Estimates, from a fitted model

Columns: ML-estimated band gap [eV]; ML-estimated thermal conductivity κ [W/(m K)]; ML-estimated characteristic Debye temperature [K]; ML-estimated maximum zone-centre phonon frequency [cm^-1]; ML-estimated bulk modulus [GPa]
Tl2CoSn3Se8 1.19 0.53 157 250 26.0
Cs5Ti6CuSe27 1.03 0.64 164 350 19.7
Lu0.38Sm0.62VO4 3.59 6.3 402 900 130
CoBr 2.18 3.0 168 250 23.3
Rb0.75K0.25NbSe2O7 3.91 1.3 290 930 30.1
InHg4As1.2Br4.8 2.24 0.35 120 250 21.8
SiS5 2.79 3.0 217 650 10.8
Sr2Ge7O16 4.94 2.2 423 930 102